A fitted model's guesses for materials that may not exist (not calculations).

Within ML-r2SCAN with hybrid band edges, Tb$_{0.9}$Lu$_{0.1}$O$_{1.5}$/4H-SiC (remark: a learned potential made the glass; this method failed a lab check; 4f levels left out) is found to have a ΔE$_c$ (barrier for electrons) of -0.29 eV.

A dilute Se solute in rhombohedral Bi (#166) was studied in ML-r2SCAN+rVV10, where its solution energy referenced to the solute's elemental chemical potential equals -0.08 eV.

Within ML-r2SCAN+rVV10, Li(110) [Im$\bar{3}$m] on a PaN(110) [Fm$\bar{3}$m] substrate (remark: this method failed a lab check) is found to have an ideal work of separation of 1.68 J m-2.

Within ML-r2SCAN+rVV10, a neutral In vacancy in In2SiSe (I-42d) (In-rich) is found to have an E$_{form}$ of 2.42 eV.